# Approximate values from a learned model for materials that may not exist (not calculations)

amorphous P0.7Hf0.3O1.41N0.16 on 4H-SiC | ML-r2SCAN with hybrid band edges (remark: a learned potential made the glass; this method failed a lab check) | CBM of the insulator relative to the semiconductor 2.87 eV
a-Si0.9Al0.1O1.95–MoTe2 monolayer interface | ML-r2SCAN with hybrid band edges (remark: a learned potential made the glass; this method failed a lab check) | CBM of the insulator relative to the semiconductor 2.33 eV
a-HfO2–InAs interface | ML-r2SCAN with hybrid band edges (remark: a learned potential made the glass; this method failed a lab check) | CBM of the insulator relative to the semiconductor 3.40 eV
a-B0.6Si0.4O1.7–SiGe interface | ML-r2SCAN with hybrid band edges (remark: a learned potential made the glass; this method failed a lab check) | CBM of the insulator relative to the semiconductor 4.04 eV
amorphous Si0.9Sc0.1O1.95 on monolayer WSe2 | ML-r2SCAN with hybrid band edges (remark: a learned potential made the glass; this method failed a lab check) | CBM of the insulator relative to the semiconductor 2.28 eV
a-Al0.9Si0.1O1.33N0.15–4H-SiC interface | ML-r2SCAN with hybrid band edges (remark: a learned potential made the glass; this method failed a lab check) | CBM of the insulator relative to the semiconductor 0.99 eV
a-In0.9Mg0.1O1.45–GaN interface | ML-r2SCAN with hybrid band edges (remark: a learned potential made the glass; this method failed a lab check) | CBM of the insulator relative to the semiconductor -1.57 eV
amorphous Y0.8Zr0.2O0.97P0.42 on GaN | ML-r2SCAN with hybrid band edges (remark: a learned potential made the glass; this method failed a lab check) | CBM of the insulator relative to the semiconductor 0.99 eV
a-Y0.9Sc0.1O1.5–SiGe interface | ML-r2SCAN with hybrid band edges (remark: a learned potential made the glass; this method failed a lab check) | CBM of the insulator relative to the semiconductor 1.96 eV
a-Ta0.6Ti0.4O2.3–Si3Ge interface | ML-r2SCAN with hybrid band edges (remark: a learned potential made the glass; this method failed a lab check) | CBM of the insulator relative to the semiconductor 0.57 eV
a-Zr0.6Dy0.4O1.8–MoS2 monolayer interface | ML-r2SCAN with hybrid band edges (remark: a learned potential made the glass; this method failed a lab check; 4f levels left out) | CBM of the insulator relative to the semiconductor 2.73 eV
a-Si0.9Sc0.1O1.19N0.51–4H-SiC interface | ML-r2SCAN with hybrid band edges (remark: a learned potential made the glass; this method failed a lab check) | CBM of the insulator relative to the semiconductor 2.40 eV